Estimated by a model fitted to DFT

rock-salt MgO, substitutional Sn on the Mg site as a nearest neighbour of the Zr-on-Mg substitution by ML-HSE06 (remark: shallow levels aren't counted) → thermodynamic -1/-2 level above the valence band 6.46 eV
4H-SiC, phosphorus atom occupying a silicon site beside iron at a carbon site by ML-HSE06 (remark: shallow levels aren't counted) → transition level above valence band (0/-1) 2.58 eV
rutile SnO2, La_Sn substitutional defect next to one Cl atom in place of a host O atom by estimated HSE06 (remark: shallow levels aren't counted) → +1/0 level relative to the VBM 0.65 eV
wurtzite AlN, P at a site normally held by N adjacent to Sn occupying one Al site by surrogate HSE06 (remark: shallow levels aren't counted) → +2/+1 level relative to the VBM 0.24 eV